Q: What does ML-r2SCAN+rVV10 give for monoclinic Na2Ni(C4O2Se2)2·2H2O in P21/c?
A: The conduction-band effective mass is 4.7 m_e.

Q: What does ML-r2SCAN with HSE06 band edges give for Se on F's site in KY3F10 in Fm-3m (remark: further charges may be stable)?
A: The charge-state transition level (0/-) referenced to the VBM is 4.64 eV.

Task: estimate the ML-r2SCAN meta-GGA result for triclinic Ta2K4SbAsO12 in P-1.
Answer: r2SCAN-calculated ε_inf 3.62

Q: What does ML-r2SCAN meta-GGA give for a NbRh3 contact to AlP(001)?
A: The interface energy E_int is 0.47 J/m^2.

Task: estimate the ML-r2SCAN+rVV10 with HSE06 band edges result for R-3m GaGeTe(0001) with a P63/mmc C(0001) overlayer (remark: this method failed a lab check).
Answer: n-type Schottky barrier 0.54 eV

Task: estimate the ML-r2SCAN meta-GGA result for monoclinic HfSiS4 in C2/m.
Answer: static ε_r 11.6

Task: estimate the ML-r2SCAN meta-GGA result for orthorhombic Al2Zn4Si6Pd9 in Cmcm.
Answer: estimated band-gap energy 0.00 eV

Task: estimate the ML-HSE06 hybrid DFT result for Dy on Cd's site in MgCd2Te3 in Cc (remark: further charges may be stable; 4f levels left out).
Answer: charge-state transition level (+/0) referenced to the VBM 2.13 eV